amorphous Al50Ge39Y11 oxide; an ML model of a learned potential; ρ: 3.56 g/cm3
amorphous silicon lanthanum oxynitride (La/(Si+La) = 0.16, N/(N+O) = 0.27); an ML model of a learned potential; ρ: 3.24 g/cm3
amorphous Ge32As19Se49; an ML model of a learned potential; ρ: 4.42 g/cm3
amorphous Si$_{0.05}$As$_{0.09}$Te$_{0.29}$Se$_{0.57}$; an ML model of a learned potential; ρ: 4.57 g/cm3
amorphous Al$_{0.46}$Mg$_{0.45}$Ta$_{0.09}$O$_{1.36}$; an ML model of a learned potential; ρ: 3.67 g/cm3
amorphous Ga$_{0.33}$Ge$_{0.28}$S$_{0.39}$; an ML model of a learned potential; ρ: 3.92 g/cm3
amorphous Si65Ta20Y15 oxynitride with 36% N; an ML model of a learned potential; ρ: 4.30 g/cm3
amorphous Ge$_{0.22}$Sb$_{0.09}$Te$_{0.21}$Se$_{0.48}$; an ML model of a learned potential; ρ: 4.65 g/cm3
amorphous Mg$_{0.57}$Ta$_{0.39}$Si$_{0.04}$O$_{1.63}$; an ML model of a learned potential; ρ: 5.48 g/cm3
amorphous Ge$_{0.26}$As$_{0.21}$Se$_{0.4}$S$_{0.13}$; an ML model of a learned potential; ρ: 4.03 g/cm3
amorphous Ge$_{0.13}$As$_{0.08}$Se$_{0.13}$S$_{0.66}$; an ML model of a learned potential; ρ: 2.64 g/cm3
amorphous aluminum tantalum yttrium oxynitride (Ta/(Al+Ta+Y) = 0.21, Y/(Al+Ta+Y) = 0.06, N/(N+O) = 0.06); an ML model of a learned potential; ρ: 4.54 g/cm3
amorphous Al$_{0.58}$Si$_{0.42}$O$_{1.71}$; an ML model of a learned potential; ρ: 2.56 g/cm3
amorphous Si$_{0.39}$Ta$_{0.35}$Al$_{0.19}$Sr$_{0.07}$O$_{2.01}$; an ML model of a learned potential; ρ: 4.29 g/cm3
amorphous S57Ga17Se26; an ML model of a learned potential; ρ: 3.10 g/cm3
amorphous Ga$_{0.49}$Ge$_{0.12}$As$_{0.39}$; an ML model of a learned potential; ρ: 4.83 g/cm3
amorphous Ga$_{0.12}$As$_{0.41}$Te$_{0.47}$; an ML model of a learned potential; ρ: 5.21 g/cm3
amorphous silicon strontium scandium titanium oxynitride (Sr/(Si+Sr+Sc+Ti) = 0.32, Sc/(Si+Sr+Sc+Ti) = 0.19, Ti/(Si+Sr+Sc+Ti) = 0.03, N/(N+O) = 0.14); an ML model of a learned potential; ρ: 3.48 g/cm3
amorphous tantalum silicon scandium oxynitride (Si/(Ta+Si+Sc) = 0.32, Sc/(Ta+Si+Sc) = 0.27, N/(N+O) = 0.13); an ML model of a learned potential; ρ: 5.14 g/cm3
amorphous Si36Sc28Al22Ti14 oxynitride with 11% N; an ML model of a learned potential; ρ: 3.06 g/cm3
amorphous Al49Si37Ta14 oxynitride with 24% N; an ML model of a learned potential; ρ: 3.69 g/cm3
amorphous Ge$_{0.35}$Si$_{0.12}$Te$_{0.53}$; an ML model of a learned potential; ρ: 4.95 g/cm3
amorphous Ge$_{0.09}$Sb$_{0.32}$Se$_{0.39}$S$_{0.2}$; an ML model of a learned potential; ρ: 4.56 g/cm3
amorphous silicon scandium oxynitride (Sc/(Si+Sc) = 0.38, N/(N+O) = 0.06); an ML model of a learned potential; ρ: 2.79 g/cm3